Machine-learning estimates, not calculations

| Crystal | Theory | Remark | Work of separation [J/m²] |
|---|---|---|---|
| copper germanium telluride (010) on a cubic carbon(110) substrate | surrogate r²SCAN+rVV10 | this method failed a lab check: work of separation | 1.89 |
| molybdenum(110) on a zinc metatitanate (0001) substrate | surrogate r²SCAN+rVV10 | this method failed a lab check: work of separation | 1.7 |
| interface between cerium(111) and platinum silicide (011) (MnP type) | surrogate r²SCAN+rVV10 | this method has passed no lab check, and failed one on pairs that react | 3.34 |
| NdHg(111) on a nickel antimonide (0001) substrate | surrogate r²SCAN+rVV10 | - | 2.82 |
| Pnma BaCl2(001) on I222 Ag2BaSnS4(010) | surrogate r²SCAN+rVV10 | - | 0.38 |
| NbGa3(112) on a 4H silicon carbide (11-20) substrate | surrogate r²SCAN+rVV10 | this method failed a lab check: work of separation | 2.61 |
| TaRu(110) on a barium zinc oxysulfide (001) substrate | surrogate r²SCAN+rVV10 | this method failed a lab check: work of separation | 1.5 |
| TbMg(110) on a scandium monoselenide (100) substrate | surrogate r²SCAN+rVV10 | - | 1.45 |
| lithium fluoride (100) on a rhodium(III) sulfide (100) substrate | surrogate r²SCAN+rVV10 | - | 0.31 |
| Co2MnGa(110) on a zirconium monogermanide (001) substrate | surrogate r²SCAN+rVV10 | - | 2.95 |
| iron(110) on a CaIn2P2(10-10) substrate | surrogate r²SCAN+rVV10 | this method failed a lab check: work of separation | 1.91 |
| Pm-3m YbIn(110) on Fd-3m Si(100) | surrogate r²SCAN+rVV10 | this method failed a lab check: work of separation | 2.07 |
| Fm-3m LaMg3(110) on F-43m GaSb(110) | surrogate r²SCAN+rVV10 | this method failed a lab check: work of separation | 1.55 |
| interface between iron(110) and hafnium oxide (101) (tetragonal zirconia structure) | surrogate r²SCAN+rVV10 | this method failed a lab check: a work of adhesion's change between two substrates | 1.75 |
| tantalum diboride (10-11) on a tantalum phosphide (001) substrate | surrogate r²SCAN+rVV10 | - | 4.38 |
| cubic lanthanum aluminate (110) on a potassium fluoride (100) substrate | surrogate r²SCAN+rVV10 | - | 0.51 |